Estimated by a model fitted to DFT

Ru (0001) deposited on InOF (011) by ML-r2SCAN+rVV10 (remark: this method failed a lab check: work of separation) => work per unit area to separate the interface into two free surfaces 1.4 J/m^2